Estimated by a model fitted to DFT

Pm-3m YPt3(100) on P63/mmc YSF(10-10) by ML-estimated r2SCAN+rVV10 (remark: this method failed a lab check: work of separation) -> work of separation W<sub>sep</sub> 1.54 J/m^2
monoclinic Nb<sub>2</sub>O<sub>5</sub>(100) deposited on orthorhombic BiNbO<sub>4</sub>(010) by ML-estimated r2SCAN+rVV10 -> work of separation W<sub>sep</sub> 0.87 J/m^2
cubic PrCd(100) deposited on cubic Ge(100) by ML-estimated r2SCAN+rVV10 (remark: this method failed a lab check: work of separation) -> work of separation W<sub>sep</sub> 2.92 J/m^2
hexagonal ThIr<sub>5</sub>(10-10) deposited on monoclinic HfO<sub>2</sub>(10-1) by ML-estimated r2SCAN+rVV10 (remark: this method failed a lab check: work of separation) -> work of separation W<sub>sep</sub> 2.29 J/m^2
cubic V(110) deposited on tetragonal ZnF<sub>2</sub>(110) by ML-estimated r2SCAN+rVV10 (remark: this method failed a lab check: work of separation) -> work of separation W<sub>sep</sub> 1.88 J/m^2
hexagonal YSi<sub>2</sub>(10-10) deposited on tetragonal MnPt(101) by ML-estimated r2SCAN+rVV10 -> work of separation W<sub>sep</sub> 2.86 J/m^2
tetragonal Cu<sub>2</sub>ZnSnSe<sub>4</sub>(100) deposited on orthorhombic KNbO<sub>3</sub>(100) by ML-estimated r2SCAN+rVV10 -> work of separation W<sub>sep</sub> 0.34 J/m^2
tetragonal TiAlN<sub>2</sub>(001) [rock salt (100)] deposited on cubic ScF<sub>3</sub>(110) by ML-estimated r2SCAN+rVV10 (remark: this method failed a lab check: work of separation) -> work of separation W<sub>sep</sub> 1.19 J/m^2
hexagonal Zr<sub>5</sub>Si<sub>3</sub>(10-10) deposited on cubic Ir(111) by ML-estimated r2SCAN+rVV10 -> work of separation W<sub>sep</sub> 5.35 J/m^2
cubic Ni<sub>3</sub>Si(110) deposited on orthorhombic Ca<sub>3</sub>AsN(100) by ML-estimated r2SCAN+rVV10 (remark: this method failed a lab check: work of separation) -> work of separation W<sub>sep</sub> 2.3 J/m^2
cubic ScPt<sub>3</sub>(100) deposited on cubic Co<sub>3</sub>O<sub>4</sub>(100) by ML-estimated r2SCAN+rVV10 (remark: this method failed a lab check: work of separation) -> work of separation W<sub>sep</sub> 3.68 J/m^2
hexagonal Si<sub>3</sub>N<sub>4</sub>(10-10) deposited on tetragonal CdAs<sub>2</sub>(110) by ML-estimated r2SCAN+rVV10 -> work of separation W<sub>sep</sub> 0.82 J/m^2
Cmcm ScSi(111) on Im-3m Na(100) by ML-estimated r2SCAN+rVV10 -> work of separation W<sub>sep</sub> 0.85 J/m^2
orthorhombic CsO(011) deposited on tetragonal SrMoO<sub>4</sub>(101) by ML-estimated r2SCAN+rVV10 -> work of separation W<sub>sep</sub> 0.49 J/m^2
P-3m1 ZrTe2(0001) on R-3m Ti8C5(0001) by ML-estimated r2SCAN+rVV10 -> work of separation W<sub>sep</sub> 2.17 J/m^2
hexagonal PtSn(10-11) deposited on cubic CaSe(100) by ML-estimated r2SCAN+rVV10 (remark: this method failed a lab check: work of separation) -> work of separation W<sub>sep</sub> 1.2 J/m^2